Estimated by a model fitted to DFT

According to ML-predicted HSE06, the 1NN complex of the Be_i defect with a single Na interstitial in hexagonal GaN has a fixed-charge binding energy (q = +3) of -0.75 eV.
At the estimated HSE06 level, the nearest-neighbour pair of an interstitial N atom and the Na_i defect in c-Si shows a binding energy with the Fermi level at mid-gap of 0.91 eV.
According to ML-estimated HSE06, a complex of Hf on the O site and a Ta_Hf substitution in Hf0.5Zr0.5O2 in hafnia's polar orthorhombic form, with Hf and Zr in alternate (001) planes has an association energy for Hf_O(0) + Ta_Hf(+1) → Hf_O–Ta_Hf(+1) of 0.99 eV.
At the ML-HSE06 level, substitutional Mo on the Si site as a nearest neighbour of S substituting for C in 4H-SiC shows a binding energy for all-neutral constituents of 1.97 eV.